| crystal | space group | functional | remark | result |
|---|---|---|---|---|
| melt-quenched amorphous ZnO-HfO₂ (molar ratio 73:27) | - | ML-r2SCAN+rVV10 | a learned potential made the glass | E_form -2.29 eV per atom |
| BeAl5CuO10 | P1 | ML-HSE06 | - | high-frequency relative permittivity 3.97 |